ML estimates for possibly hypothetical materials (not simulated directly)

At the ML-r2SCAN, quasi-harmonic to first order level, Y3CBi (Pm-3m) shows a mean linear thermal expansion at 300 K by r2SCAN of 11 10⁻⁶/K.
At the ML-r2SCAN meta-GGA level, ZrSc3N4 (Pm-3m) shows a mean linear thermal expansion at 300 K of 7 ppm/K.
According to ML-r2SCAN meta-GGA, Al12Hf35N25 (C2/m) has a mean linear thermal expansion at 300 K of 7 ppm/K.
According to ML-r2SCAN, quasi-harmonic to first order, Y2Pd2Hg (Immm) has a mean linear thermal expansion at 300 K by r2SCAN of 14 10⁻⁶/K.
According to ML-r2SCAN, quasi-harmonic to first order, Sc4PdPt2 (I4/mmm) has a mean linear thermal expansion at 300 K by r2SCAN of 11 10⁻⁶/K.
At the ML-r2SCAN, quasi-harmonic to first order level, K2NpH4 (P63/mmc) shows a mean linear thermal expansion at 300 K by r2SCAN of 24 10⁻⁶/K.
At the ML-r2SCAN, quasi-harmonic to first order level, HfNF (P21/c) shows a mean linear thermal expansion at 300 K by r2SCAN of 8 10⁻⁶/K.
At the ML-r2SCAN meta-GGA level, Sc2GaN3 (Pnma) shows a mean linear thermal expansion at 300 K of 8 ppm/K.
According to ML-r2SCAN, quasi-harmonic to first order, Gd2Si2Se7 (I-4) has a mean linear thermal expansion at 300 K by r2SCAN of 12 10⁻⁶/K.
At the ML-r2SCAN, quasi-harmonic to first order level, Pb8Zr7TiO24 (Pm) shows a mean linear thermal expansion at 300 K by r2SCAN of 6 10⁻⁶/K.
According to ML-r2SCAN+rVV10, quasi-harmonic to first order, Pd3Ga5Te (P-4m2) has a mean linear thermal expansion at 300 K by r2SCAN of 13 10⁻⁶/K.
At the ML-r2SCAN, quasi-harmonic to first order level, SrAg2InAl (Imm2) shows a mean linear thermal expansion at 300 K by r2SCAN of 18 10⁻⁶/K.
At the ML-r2SCAN+rVV10 level, Cs3YSb2 (Ibam) shows a mean linear thermal expansion at 300 K of 20 ppm/K.
According to ML-r2SCAN, quasi-harmonic to first order, Ba6Cu3ReSi3Ru (Cmmm) has a mean linear thermal expansion at 300 K by r2SCAN of 15 10⁻⁶/K.
According to ML-r2SCAN meta-GGA, LaSeF (Pnma) has a mean linear thermal expansion at 300 K of 13 ppm/K.
At the ML-r2SCAN meta-GGA level, YK2 (P6/mmm) shows a mean linear thermal expansion at 300 K of 27 ppm/K.
At the ML-r2SCAN, quasi-harmonic to first order level, Ba3ScZn12Si6 (P-62m) shows a mean linear thermal expansion at 300 K by r2SCAN of 17 10⁻⁶/K.
At the ML-r2SCAN, quasi-harmonic to first order level, GaCu3 (Pmma) shows a mean linear thermal expansion at 300 K by r2SCAN of 17 10⁻⁶/K.
According to ML-r2SCAN, quasi-harmonic to first order, Na4Si23 (Pm-3n) has a mean linear thermal expansion at 300 K by r2SCAN of 9 10⁻⁶/K.
According to ML-r2SCAN meta-GGA, Ti5Ge3 (P63/mcm) has a mean linear thermal expansion at 300 K of 9 ppm/K.
At the ML-r2SCAN, quasi-harmonic to first order level, Fe2Mn (Cmcm) shows a mean linear thermal expansion at 300 K by r2SCAN of 13 10⁻⁶/K.
According to ML-r2SCAN meta-GGA, Hf3Zr5Zn3CN6 (Fd-3m) has a mean linear thermal expansion at 300 K of 8 ppm/K.
According to ML-r2SCAN, quasi-harmonic to first order, Y3VO6 (Ia-3) has a mean linear thermal expansion at 300 K by r2SCAN of 8 10⁻⁶/K.
At the ML-r2SCAN meta-GGA level, RuGa12 (Im-3m) shows a mean linear thermal expansion at 300 K of 15 ppm/K.